{"compound": "C12H10AgN5O3", "space_group": "P-1", "method": "ML-r2SCAN", "static dielectric constant": 4.69}
{"compound": "Co2CuF9", "space_group": "C2", "method": "ML-r2SCAN+U", "shear modulus μ [GPa]": 46.8}
{"compound": "Cd2Ni3TeS8", "space_group": "P4332", "method": "ML-r2SCAN+U", "ΔEf [eV per atom]": -0.44}
{"compound": "CaSc2Te4", "space_group": "P2/m", "method": "ML-r2SCAN+rVV10", "r2SCAN-BTE orientationally averaged lattice thermal conductivity at 300 K in the isotopically pure limit [W/m-K]": 4.3}
{"compound": "CdCl8MgSnTl2", "space_group": "P31m", "method": "ML-r2SCAN+rVV10", "predicted bandgap energy [eV]": 3.17}
{"compound": "Bi2(TeO3)3", "space_group": "P21/c", "system": "O vacancy", "method": "ML-r2SCAN with HSE06 band edges", "remark": "further charges may be stable", "(1+/0) CTL above the VBM [eV]": 2.19}
{"compound": "TiCu/O-terminated diamond(001) contact", "method": "ML-r2SCAN with HSE06 band edges", "remark": "this method failed a lab check", "ΦBn [eV]": 2.92}
{"compound": "interface of Sr0.5Ca0.5HfO3 with BiSc0.25Lu0.75O3, pseudomorphic on SrTiO3(001)", "method": "an ML model of a dielectric-dependent hybrid with spin–orbit coupling", "remark": "this method failed a lab check", "valence band offset ΔEv (positive if lower in the second layer) [eV]": -1.43}
{"compound": "Ca5Pr2Mg3Si5", "space_group": "Pmm2", "method": "ML-r2SCAN", "B0 [GPa]": 50.1}
{"compound": "As3Ni10Pb3Si5", "space_group": "P4/mmm", "method": "ML-r2SCAN, quasi-harmonic to first order", "r2SCAN-calculated average linear thermal expansivity at T = 300 K [ppm/K]": 13.9}
{"compound": "ML α-In2Se3 (tetrahedral In down) in contact with Os(0001)", "method": "ML-r2SCAN+rVV10", "unrelaxed work of separation W_sep [J/m2]": 2.60}
{"compound": "Lu2PbSe4", "space_group": "Pnma", "system": "Pd incorporated on the Se sublattice (Pd_Se), in the growth limit that most favours this defect", "method": "ML-r2SCAN with HSE06 band edges", "remark": "further charges may be stable", "E_form (EF at midgap) [eV]": 1.97}
{"compound": "Mg2Se4Sn", "space_group": "I-4", "method": "ML-r2SCAN", "ion-clamped dielectric constant (r²SCAN)": 5.48}
{"compound": "MnRhTe4Ti", "space_group": "P1", "method": "ML-r2SCAN", "Drude plasma frequency [eV]": 1.49}
{"compound": "Mg6ZnSb", "space_group": "Amm2", "system": "Sb and Zn on each other's sites, charge: 0", "method": "ML-r2SCAN", "formation energy of a pair of neighbouring anti-site defects [eV]": 0.37}
{"compound": "palladium silicide", "space_group": "I4/mmm", "system": "(112) surface plane", "method": "ML-r2SCAN", "E_surf [J/m2]": 1.27}
{"compound": "interface of Al0.0625Ga0.9375As0.5625Sb0.4375 with GaAsP (18.75% P), pseudomorphic on In0.9375Ga0.0625P(110)", "method": "ML-HSE06 with spin–orbit coupling", "remark": "this method failed a lab check", "valence band offset ΔEv (positive if lower in the second layer) [eV]": 0.27}
{"compound": "Ag2O7Pd2", "space_group": "Pmmm", "method": "ML-r2SCAN", "ΔEf [eV per atom]": -0.17}
{"compound": "Hf2S6Ti", "space_group": "C2/m", "system": "F incorporated on the S sublattice (F_S), in the growth limit that most favours this defect", "method": "ML-r2SCAN+rVV10 with HSE06 band edges", "remark": "further charges may be stable", "E_form (EF at midgap) [eV]": 0.18}
{"compound": "O5Y2Zr", "space_group": "P63mc", "method": "ML-r2SCAN", "r2SCAN-BTE orientationally averaged lattice thermal conductivity at 300 K in the isotopically pure limit [W/m-K]": 7.1}
{"compound": "SrSi/AlGaN2(0001) contact", "method": "ML-r2SCAN", "interface energy E_int [J/m2]": 1.01}
{"compound": "ScW/a-SiO2 interface", "method": "ML-r2SCAN", "remark": "a learned potential made the glass", "unrelaxed work of separation [J/m2]": 3.22}
{"compound": "TiN(001) on Al2O3(11−20) (corundum structure)", "method": "ML-r2SCAN+rVV10 with HSE06 band edges", "ΦBn [eV]": 2.53}
{"compound": "Au2CaYZn4", "space_group": "Cmcm", "method": "ML-r2SCAN", "B0 [GPa]": 78}
{"compound": "amorphous Ta54Nb25Al21 oxide", "method": "ML-r2SCAN+rVV10", "remark": "a learned potential made the glass", "Young's modulus (Y) [GPa]": 86}
{"compound": "Bi2C7Zr8", "space_group": "P-3m1", "method": "ML-r2SCAN", "ΔEf [eV per atom]": -0.90}
{"compound": "MoN4Sr2Zn", "space_group": "Pmn21", "method": "ML-r2SCAN", "average electron effective mass [mₑ]": 1.55}
{"compound": "bilayer of CdSbCl4", "method": "ML-r2SCAN+rVV10", "remark": "this method failed a lab check", "work of adhesion [J/m2]": 0.218}
{"compound": "MnBiO4", "space_group": "I41/amd", "method": "ML-r2SCAN", "predicted bandgap energy [eV]": 0.62}
{"compound": "crystalline VN/a-ZrO2 interface, with 4.5 O/nm² at the interface", "method": "ML-r2SCAN", "remark": "a learned potential made the glass; this method failed a lab check", "effective workfunction Φ_eff [eV]": 4.96}
{"compound": "KNa4NbO5", "space_group": "P-1", "system": "interstitial O", "method": "ML-r2SCAN with HSE06 band edges", "remark": "further charges may be stable", "(0/1-) CTL above the VBM [eV]": 2.38}
{"compound": "CuInS5Sb2", "space_group": "Cmc21", "system": "temperature: 300", "method": "ML-r2SCAN+D4", "r2SCAN-BTE orientationally averaged lattice thermal conductivity at 300 K in the isotopically pure limit [W/m-K]": 1.29}